Rough figures, taken from calculations and perturbed at random

Task: estimate the approximate HSE06 result for Ca occupying one Hf site immediately neighbouring Sr at a site normally held by Hf in monoclinic HfO2.
Answer: fixed-charge binding energy for Ca_Hf(-2) + Sr_Hf(-2) → Ca_Hf–Sr_Hf(-4) -0.6 eV

Task: estimate the approximate HSE06 result for the C_O-Fe_Ga complex in β-Ga2O3.
Answer: charge-conserving binding energy for C_O(-1) + Fe_Ga(-1) → C_O–Fe_Ga(-2) -0.09 eV

Q: What does approximate HSE06 give for P on Si's site next to interstitial N in 4H-SiC (remark: N_i can rearrange into a lower defect)?
A: The complex binding energy with E_F at the conduction band's bottom is 1.17 eV.

Q: What does approximate HSE06 give for Si on Al's site in sapphire (Al2O3) (remark: some electrons of Si_Al(-2) may be the host's own; some electrons of Si_Al(-3) may be the host's own)?
A: The -2/-3 charge-state transition energy above the VBM is 8.16 eV.